Surrogate-model predictions

Formula & Functional & Remark & Work of separation [J m⁻²] \\
\hline
SrF2 (111)/K2S3 (110) interface & ML-predicted r2SCAN+rVV10 & - & 0.26 \\
P63/mmc Re(10-10) on P-3m1 Ag2F(10-10) & ML-predicted r2SCAN+rVV10 & - & 2.55 \\
P-6m2 NbN(10-10) on P6/mmm ScB2(11-20) & ML-predicted r2SCAN+rVV10 & - & 2.81 \\
Pm-3m CsPbBr3(100) on I-43m Li3NbO4(100) & ML-predicted r2SCAN+rVV10 & - & 0.44 \\
Ti2GaC (0001)/V3B4 (001) interface & ML-predicted r2SCAN+rVV10 & - & 4.49 \\
P-3m1 BaMg2As2(0001) on P42/mnm TiO2(100) & ML-predicted r2SCAN+rVV10 & - & 0.73 \\
Cu (111)/MgSe (100) interface & ML-predicted r2SCAN+rVV10 & this method failed a lab check: work of separation & 1.01 \\
hexagonal La (0001)/TmIn3 (100) interface & ML-predicted r2SCAN+rVV10 & - & 2.3 \\
CuTe (001)/Ba3SnO (100) interface & ML-predicted r2SCAN+rVV10 & - & 1.35 \\
Ti5Se4 (110)/YTaO4 (11-1) interface & ML-predicted r2SCAN+rVV10 & this method failed a lab check: work of separation & 0.86 \\
Rh (111)/Ti3InN (111) interface & ML-predicted r2SCAN+rVV10 & - & 5.38 \\
MgB4 (100)/CaI2 (0001) interface & ML-predicted r2SCAN+rVV10 & - & 0.31 \\
NbIr (100)/Y2Si2O7 (110) interface & ML-predicted r2SCAN+rVV10 & this method failed a lab check: work of separation & 1.76 \\
Pnma TiSi(210) on I4/mmm K2UO4(001) & ML-predicted r2SCAN+rVV10 & this method failed a lab check: work of separation & 0.8 \\
WN (10-12)/ZnSe (100) interface & ML-predicted r2SCAN+rVV10 & this method failed a lab check: work of separation & 2.44 \\
Zn (0001)–Ti-terminated 211 MAX-type Ti2AlN (0001) interface & ML-predicted r2SCAN+rVV10 & this method has passed no lab check, and failed one on pairs that react & 3.43 \\
Bi3Se4 (0001)/CoSn (10-10) interface & ML-predicted r2SCAN+rVV10 & - & 1.51 \\
CaAg (001)/La2O2S (0001) interface & ML-predicted r2SCAN+rVV10 & this method failed a lab check: work of separation & 0.86 \\
LaS (100)/hexagonal CdSe (10-10) interface & ML-predicted r2SCAN+rVV10 & this method failed a lab check: work of separation & 0.9 \\
Lu2Sn2O7 (110)/BaZnF4 (010) interface & ML-predicted r2SCAN+rVV10 & - & 0.81 \\
P42/mnm TaO2(100) on Pbcn MgNb2O6(100) & ML-predicted r2SCAN+rVV10 & this method failed a lab check: work of separation & 0.85 \\
P21/c MoO2(10-1) on Fm-3m Th(111) & ML-predicted r2SCAN+rVV10 & - & 3.5 \\
P63/mmc BaAgP(0001) on Fm-3m CeO2(111) & ML-predicted r2SCAN+rVV10 & - & 0.82 \\
R-3m MoB2(10-11) on Pnnm CaBr2(100) & ML-predicted r2SCAN+rVV10 & this method failed a lab check: work of separation & 1.1 \\
NbSe2 (0001)/InSb (111)A interface & ML-predicted r2SCAN+rVV10 & this method failed a lab check: work of separation & 0.52 \\
MgAu (111)/LaPb3 (111) interface & ML-predicted r2SCAN+rVV10 & - & 1.52 \\
Nb (110)–X2 oxyorthosilicate-type Y2SiO5 (001) interface & ML-predicted r2SCAN+rVV10 & this method failed a lab check: a work of adhesion's change between two substrates & 1.41 \\
Cu2GeTe3 (010)/PrOBr (001) interface & ML-predicted r2SCAN+rVV10 & this method failed a lab check: work of separation & 0.21 \\
K (110)–O-terminated delafossite-type PdCoO2 (0001) interface & ML-predicted r2SCAN+rVV10 & this method has passed no lab check, and failed one on pairs that react & 2.74 \\
CuPd (110)–pseudobrookite-type Ta3N5 (110) interface & ML-predicted r2SCAN+rVV10 & this method failed its lab check & 1.82 \\
Ag3Sn (001)/Rh (110) interface & ML-predicted r2SCAN+rVV10 & - & 3.22 \\
V (100)/Zr2Ni (211) interface & ML-predicted r2SCAN+rVV10 & - & 4.18 \\